Calculated results with some random noise added

At the approximate DFT-HSE06 level, the indium–zirconium complex (In_Hf–Zr_Hf) in monoclinic HfO2 shows a (0/-) thermodynamic transition level above the valence band edge of -0.07 eV.